All results below come from a machine-learned surrogate that estimates what the named method would give; none is a calculation or measurement. Some random noise has been added.

The binding energy (separated minus paired, all defects neutral) that estimated HSE06 assigns to the nearest-neighbour pair of N at an interstitial site and an interstitial Ru atom in bulk 2H-WS2 is 1.7 eV.
For Cr(110) on GeO2(110) (rutile structure) with 8.4 atoms/nm² of O where the two meet (remark: this method failed a lab check: a work of adhesion's change between two substrates), the estimated r2SCAN+rVV10 relaxed separation work (lower of the values for leaving the impurity on the film or on the substrate) is 1.1 J/m2.
The short answer is that the estimated r2SCAN dopant segregation energy (positive if the dopant prefers the semiconductor interior to every interface site) for the Te-on-Si substitution at the interface that SiGe(110) forms with Mn5Ge3 (remark: an idealized interface) is about -2.32 eV.
Using estimated HSE06, we find that the binding energy (separated minus paired, all defects neutral) for substitutional Al and Ta substituting for Si on neighbouring sites in silicon is 0.87 eV.
When a complex of substitutional Ni on the Ge site and La at a site normally held by Ge at nearest-neighbour separation in rutile GeO2 (remark: all defects neutral) is treated with estimated HSE06, the pair binding energy is 0.37 eV.
The estimated r2SCAN prediction for the segregation energy per dopant atom of the Ba/Si(001) interface with a single Be atom replacing Si (remark: an idealized interface) is -1.48 eV.
The short answer is that the estimated HSE06 binding energy of the added interstitial for an interstitial vanadium atom held at a vacancy whose nearest neighbours include four S in silicon (remark: all defects neutral) is 0.7 eV.
Evaluating the neutral-pair binding energy (positive when the pair is more stable than its separate neutral parts) for Al on the Si sublattice next to Cu occupying one Si site in Si with estimated HSE06 gives 0.78 eV.
The segregation energy (best interface site versus semiconductor bulk, negative values favour pile-up) for a substitutional Bi atom at the interface of PdSi on Ge(001) (remark: an idealized interface), according to estimated r2SCAN, is -1.4 eV.
The estimated HSE06 result for the pair binding energy (neutral charge states, negative if unbound) of interstitial S adjacent to H at an interstitial site in zinc-blende ZnTe is 2.10 eV.
According to estimated r2SCAN, the interfacial work of separation (both surfaces relaxed, impurity retained by the one that binds it more strongly) for Mg(0001) in contact with FeB-type TiB(210) across an interface containing 6.4e14 atoms/cm² of B (remark: not checked against measurements) equals 2.4 J/m².
Entry for the 1NN complex of Au at an interstitial site with a single Ti atom replacing Si in silicon (remark: all defects neutral): estimated HSE06 defect-pair binding energy = 3.1 eV.
Going by estimated r2SCAN, the dopant segregation energy for an extra Cl atom between lattice sites at an interface site in the Nb4N5/Si(001) stack (remark: an idealized interface) should be -3.9 eV.
Question: For a single B atom replacing Si at the interface that Si(110) forms with ScAl3 (Cu3Au type) (remark: an idealized interface), what is the segregation energy in estimated r2SCAN? Answer: -0.9 eV.
If estimated HSE06 is used for a defect pair in La2O3 with the Br_O substitutional defect next to Co at an interstitial site, the resulting binding energy (drop in energy from two distant neutral defects to one neutral pair) is about -0.1 eV.
